Q: What does ML-r2SCAN+U give for Tl3MoF7 in Cm?
A: The formation energy is -2.36 eV per atom.

Q: What does ML-r2SCAN meta-GGA give for tetragonal Zn6Ga10Cu9W5 in P-4m2?
A: The shear modulus is 69 GPa.